compound	space group	system	theory	remark	result
Bi₅Te₂Rh₅S₃	P1, triclinic	-	ML-hybrid DFT (HSE06)	-	electronic part of the relative permittivity (ε_el) 23.8
zirconium molybdate (ZrMo₂O₈)	C2/m, monoclinic	F atom occupying an O lattice site (F_O)	ML-hybrid DFT (HSE06)	further charges may be stable	trap level E_t − E_v (+/0) 3.49 eV
Au4SnSb3	Imm2	(010) surface	ML-DFT (r2SCAN)	-	E_ads(Cl) from r2SCAN -0.52 eV
CaInF₅	C2/c, monoclinic	F self-interstitial (Fᵢ)	ML-hybrid DFT (HSE06)	further charges may be stable	trap level E_t − E_v (+/0) 0.71 eV
β-Ga₂O₃/β-(AlₓIn₁₋ₓ)₂O₃ (x = 0.75) grown on β-AlIn₀.₂₅Ga₀.₇₅O₃(2̄01)	-	-	an ML model of a dielectric-dependent hybrid + SOC	this method failed a lab check	ΔE_v (β-Ga₂O₃ relative to β-Al₁.₅In₀.₅O₃) 0.02 eV
Co₂PdGa₁₀	I4/mmm, tetragonal	-	ML-DFT (r2SCAN)	-	heat of formation -0.18 eV per atom
amorphous La₀.₇Al₀.₃O₁.₅/GaN heterojunction	-	-	ML-r²SCAN with hybrid band edges	a learned potential made the glass; this method failed a lab check	electron tunneling barrier 1.94 eV
glassy 63.4HfO₂–27.3ZnO–9.3Nb₂O₅ (mol%)	-	-	ML-r²SCAN+rVV10	a learned potential made the glass	ρ 7.90 g/cm3